# Predictions of a model fitted to DFT for possibly hypothetical materials (not simulated directly)

1. Mo3 Si4 Tb2 (P21/c), Mo–Tb antisite pair, charge: 0: ML-DFT-r2SCAN close anti-site pair energy 2.8 eV
2. niobium-tin (Pm-3n), Nb–Sn antisite pair, charge: 0: ML-DFT-r2SCAN close anti-site pair energy 0.6 eV
3. Au3 Rh1 Sb3 Sr3 (P-4), Au–Sb antisite pair, charge: 0: ML-DFT-r2SCAN close anti-site pair energy 1.2 eV
4. Li8FeO6 (P-1), Li and Fe on each other's sites, charge: 0: ML-r²SCAN+U close anti-site pair energy 1.3 eV
5. Bi3 Fe2 Sc1 (R3m), Sc–Fe antisite pair, charge: 0: ML-DFT-r2SCAN close anti-site pair energy 0.6 eV
6. Ga1 Ni1 (Pm-3m), Ga–Ni antisite pair, charge: 0: ML-DFT-r2SCAN close anti-site pair energy 1.6 eV
7. ScZnGe (Pnma), Ge and Zn on each other's sites, charge: 0: ML-DFT-r2SCAN close anti-site pair energy 0.8 eV
8. Sr1 W4 (I4/mmm), W–Sr antisite pair, charge: 0: ML-DFT-r2SCAN close anti-site pair energy 5.6 eV
9. Cs1 Na2 O4 Tc1 (I-42m), Na–Cs antisite pair, charge: 0: ML-DFT-r2SCAN close anti-site pair energy 1.2 eV
10. Au4 Hf7 Ir7 Rh7 U1 Y7 (P-1), Rh–Y antisite pair, charge: 0: ML-DFT-r2SCAN close anti-site pair energy 2.7 eV
11. Cs1 Nd1 Se1 Te1 (R3m), Te–Se antisite pair, charge: 0: ML-DFT-r2SCAN close anti-site pair energy 0.0 eV
12. Co1 Si2 Sn1 (Imm2), Co–Si antisite pair, charge: 0: ML-DFT-r2SCAN close anti-site pair energy 2.0 eV
13. Mg4 Rh7 S16 Sc1 (P-62m), Mg–Rh antisite pair, charge: 0: ML-DFT-r2SCAN close anti-site pair energy 0.8 eV
14. Ba1 Ca1 Ga4 O8 (Imm2), Ba–Ca antisite pair, charge: 0: ML-DFT-r2SCAN close anti-site pair energy 1.2 eV
15. Al10 Fe3 (P63/mmc), Al–Fe antisite pair, charge: 0: ML-DFT-r2SCAN close anti-site pair energy 1.3 eV
16. Mg1 N2 Zn2 (P-3m1), Mg–Zn antisite pair, charge: 0: ML-DFT-r2SCAN close anti-site pair energy 0.8 eV